{"formula": "Ga1 O3 Y1", "sg": "Pnma", "case": "Cl at the O position (Cl_O)", "xc": "ML-HSE06", "remark": "further charges may be stable", "transition level above valence band (0/-1) [eV]": 5.62}
{"formula": "SiO", "sg": "P2221", "case": "(001) surface, from the bulk band edges", "xc": "ML-HSE06", "ionization energy [eV]": 5.71}
{"formula": "C13H19NO5", "sg": "P21", "case": "(100) surface, from the bulk band edges", "xc": "ML-r2SCAN", "ionization energy [eV]": 5.48}
{"formula": "Fe1 O4 Pd1 (100)", "sg": "I41md", "xc": "ML-RPBE", "adsorption energy of H by RPBE [eV]": -1.99}